* BaThP2 [R-3m]: ML-r2SCAN+rVV10 splitting of the top two valence bands 0.00 eV
* lithium zinc orthogermanate [Pmn2₁]: ML-r²SCAN splitting of the top two valence bands 0.00 eV
* AcGaF6 [R-3m]: ML-r²SCAN splitting of the top two valence bands 0.17 eV
* NdBi₃SbRh₃O₁₂ [P1̄]: ML-r²SCAN splitting of the top two valence bands 0.18 eV